Read every value below as a machine-learned estimate of what the stated method would give, not as a calculation or measurement. Some random noise has been added.

The short answer is that the estimated r2SCAN meta-GGA segregation energy per dopant atom for an interstitial ruthenium atom at the interface of NbGe2 on Si(001) (remark: an idealized interface) is -1.8 eV.
Evaluating the pairing energy for neutral defects (positive = bound) for substitutional Na on the W site complexed with an interstitial Zn atom in 2H-tungsten disulfide (#194) with estimated HSE06 hybrid DFT gives 2.61 eV.
For the Ni(111)/PtCoO2(01-12) (delafossite structure) boundary decorated with sulfur at 4.3 atoms per nm² (remark: not checked against measurements), the estimated r2SCAN meta-GGA separation energy per unit area (after relaxation, impurity kept on the side that minimizes the energy) is 0.7 J m-2.
Applied to one gold atom adsorbed on the sheet with a single gold adatom as its nearest neighbour in ML WS2, estimated HSE06 hybrid DFT gives the complex binding energy (sum of the two neutral formation energies minus that of the neutral pair) as 1.9 eV.
In the estimated HSE06 hybrid DFT description of the Te_Ge-Al_Ge complex in germanium, the pairing energy (neutral defects, positive = bound) is about 1.9 eV.
